Neural-network predictions (not first-principles results).

Compound	Space group	System	Method	Remark	Result
triclinic Mo24H26N8	P-1, No. 2	-	ML-DFT-HSE06	-	predicted band-gap energy 0.00 eV
MoCrSi4	Cmmm	-	ML-DFT-r2SCAN	-	predicted band-gap energy 0.00 eV
AlGaAs (12.5% Al)/Al0.1875Ga0.8125As0.125P0.875 heterostructure grown on GaAs(001)	-	-	ML-HSE06 with spin–orbit coupling	this method failed a lab check	valence band offset E_v(Al0.125Ga0.875As) − E_v(Al0.1875Ga0.8125As0.125P0.875) 0.28 eV
Bi3Zr on amorphous SiO2	-	-	ML-DFT-r2SCAN	a learned potential made the glass; this method failed a lab check	effective workfunction Φ_eff 4.10 eV
orthorhombic ordered Ba0.25Ca1.75CdTe3	Pnma, No. 62	-	ML-DFT-r2SCAN	-	predicted band-gap energy 1.82 eV
triclinic Cs13Sn2In6As10 (cesium tin indium arsenide)	P-1, No. 2	-	ML-r²SCAN+rVV10	-	hole effective mass m_h* 5.5 m_0
body-centered tetragonal In(101) on top of α-Al(111), coincidence cell 4	-	-	ML-r²SCAN+rVV10	this method failed a lab check	work of separation (WoS) 1.23 J/m²
orthorhombic ScInS3 (scandium indium sulfide)	Cmc21, No. 36	H interstitial (H_i), in the growth that favours it most	ML-r²SCAN+rVV10 with HSE06 band edges	further charges may be stable	ΔH_f (E_F = E_VBM + E_g/2) 1.26 eV